Estimates, from a fitted model

For each compound: ML-estimated fundamental band gap [electron volts]; ML-estimated atomic volume [Å³]; ML-estimated Debye temperature θ_D [K]; ML-estimated bulk modulus K [GPa]
AuN4.5S0.5O14 (P21/c, #14) is 2.72, 13.96, 198, 12.8
Ce0.98Y0.02O2 is 3.24, 13.24, 456, 207
TmVS4 is 1.41, 21.4, 263, 58
BaCa2WO6 is 3.67, 14.11, 390, 116
H2Ir6S13 is 1.33, 16.41, 303, 107
K0.6Cs0.4GaS2 is 3.69, 27.1, 217, 26.7
Y0.8Dy0.2O1.4H0.2 is 4.81, 13.53, 447, 138
EuGd2CuO5 (P21/c) is 2.36, 13.61, 343, 135
K2CoS2 is 2.23, 25.9, 234, 26.6
Yb2CuO4 (P4/ncc, #130) is 2.48, 11.95, 359, 135
V1.84P0.16O5 is 2.13, 12.78, 469, 79
Ca1.8Zn0.2NBr is 2.91, 20.3, 354, 61
AlP0.83Sb0.17 is 1.85, 21.8, 454, 83
Cs4P2O5 (Cm, #8) is 5.00, 23.8, 183, 23.5
CaIr4In2Si4 is 0.38, 17.37, 323, 164
Ba0.3816Cu2.09Ge0.95Se4Zn0.6784 is 1.58, 22.8, 251, 57
Sr3ScAs3O12 is 4.89, 14.18, 410, 86
Tl3PS3 is 2.02, 26.1, 121, 21.0
FeGa(BO3)2 is 2.82, 8.86, 691, 192
Be5Cd(Ga2Se5)3 is 2.87, 21.7, 281, 55
La2Co2Se2S3 is 0.82, 21.1, 270, 66
GeBi2Te3.88Se0.12 (R-3m) is 0.23, 31.0, 157, 35.7
RbPbBr1.03Cl1.97 is 2.93, 33.0, 139, 19.0
NaK2PO4 is 6.16, 14.89, 382, 43.1
KSc3Se3Br4 is 2.15, 28.8, 186, 24.7
La1.06Ba0.94NiO4 is 1.60, 14.05, 343, 116
Zn2NF (Fm-3m, #225) is 3.33, 11.61, 403, 121
Co0.2Zn0.8GaO2 is 3.34, 12.13, 436, 155
Mg2Ga2Te2Se3 is 2.18, 26.1, 209, 36.7
Sb2S0.01Se2.99 is 1.15, 27.1, 175, 30.3
Ca2MgO3 is 6.83, 12.34, 692, 122
SrLiCeO3 is 3.23, 14.45, 408, 93